# Neural-network predictions for possibly hypothetical materials

We ran ML-DFT-r2SCAN on B₂SbP₉N₆O₁₈ in C2 and found that its shear modulus μ is 36.6 GPa.
We ran ML-DFT-r2SCAN on Ti₂Rb₄NH₂OF₁₅ in P1 and found that its shear modulus μ is 7.7 GPa.
We ran ML-DFT-PBEsol on Au₂Ag₁₅In₃La₁₀ in P4̄2m and found that its shear modulus μ is 18.4 GPa.
When Ca₂Y₂O₅ in Pmmn is calculated with ML-r2SCAN+U, the shear modulus μ is 53 GPa.
We ran ML-DFT-r2SCAN on triclinic Cr₂K₂O₇ and found that its shear modulus μ is 10.9 GPa.
We ran ML-DFT-r2SCAN on Pt₂Ti₇C₆ in P3̄m1 and found that its shear modulus μ is 130 GPa.
When Al₆Cu₂Y in P4/mmm is calculated with ML-DFT-r2SCAN, the shear modulus μ is 53 GPa.
We ran ML-DFT-r2SCAN on Ni6RuPt5 in Pmmm and found that its shear modulus μ is 99 GPa.
When Pt₃Ag₄CaLi₂F₂₀ in P2/m is calculated with ML-DFT-r2SCAN, the shear modulus μ is 14.7 GPa.
When FeNaRbCsF₆ in F4̄3m is calculated with ML-r2SCAN+U, the shear modulus μ is 25.1 GPa.
When Pd₃Mn₂Li in Pmma is calculated with ML-DFT-r2SCAN, the shear modulus μ is 52 GPa.
We ran ML-r2SCAN+rVV10 on ordered AlSb₀.₇₅As₀.₂₅ in P4̄3m and found that its shear modulus μ is 34.7 GPa.